Values estimated by a neural network for real and hypothetical materials.

crystal & method & remark & Vth change [V] \\
\hline
amorphous SiO$_{2}$/HfO$_{2}$ with a mixed-oxide dipole layer (50% Mo, 50% P) & ML-DFT-r2SCAN & a learned potential made the glass; this method failed a lab check; the HfO2 is largely crystalline & -0.358 \\